Estimates, from a fitted model

# ML-estimated thermal conductivity κ [W/mK]; ML-estimated melting point [K]
NdSbSe2O 1.47 1328
Hg0.99Be0.01Te 1.60 900
Sc₃Al₅H₂O₁₃ 5.4 1797
CrIO 5.8 1373
CuPdAs2O7 5.0 1144
Hf₀.₉Zr₀.₁Br₂.₈₇ 0.89 936
Tl₃BaCl₅ (P4₁, tetragonal) 0.346 735
FeV₄S₈ 2.57 1421